Please note that all values here are machine-learned estimates of the indicated method's results, not actual calculations or measurements. Some random noise has been added.

For an interstitial Sc atom where Mo meets Si(001) (remark: an idealized interface), ML-estimated r2SCAN meta-GGA gives the segregation energy as -2.1 eV.
In this work, the dopant segregation energy for a single Ge atom replacing Si located at the Si(110)/NbB2 boundary (remark: an idealized interface) at the ML-estimated r2SCAN meta-GGA level is about 0.2 eV.
The ML-estimated r2SCAN meta-GGA prediction for the interface segregation energy (lowest-energy interface site minus semiconductor bulk site) of an interface between Ni3B and SiGe(110) containing one Ag atom in an interstitial position (remark: an idealized interface) is about -2.7 eV.
In the ML-estimated r2SCAN meta-GGA description of an extra H atom between lattice sites at the Ge(111) face beneath a layer of PtGa2 (remark: an idealized interface), the segregation energy (final minus initial energy as the dopant leaves the semiconductor interior for the best interface site) is -1.5 eV.
Estimated segregation energy (best interface site versus semiconductor bulk, negative values favour pile-up) for Sn on a host lattice site at the buried interface of Sb-covered Ge(001) (remark: an idealized interface) (ML-estimated r2SCAN meta-GGA): -0.4 eV.
According to ML-estimated r2SCAN meta-GGA, the segregation energy per atom (most stable interface position minus a position inside the semiconductor) for S on the Si sublattice at an interface site in the Mn5Ge3/SiGe(110) stack (remark: an idealized interface) equals -2.8 eV.
Estimated dopant segregation energy (positive if the dopant prefers the semiconductor interior to every interface site) for an extra Li atom between lattice sites located at the Si(110)/NbGe2 boundary (remark: an idealized interface) (ML-estimated r2SCAN meta-GGA): about -0.59 eV.
The ML-estimated r2SCAN meta-GGA segregation energy (final minus initial energy as the dopant leaves the semiconductor interior for the best interface site) for Mg on the Si sublattice at the Os/SiGe(001) interface (remark: an idealized interface) is -2.6 eV.
Note on a substitutional Se atom placed at the ZrCr2-on-Si(001) interface (remark: an idealized interface): best-site segregation energy with ML-estimated r2SCAN meta-GGA is -2.10 eV.
Q: What is the ML-estimated r2SCAN meta-GGA dopant segregation energy (best interface site relative to the semiconductor interior, negative if the interface is preferred) for As on the Si sublattice at the junction of Ta2AlC (MAX phase) and Si(001) (remark: an idealized interface)? A: -0.82 eV.
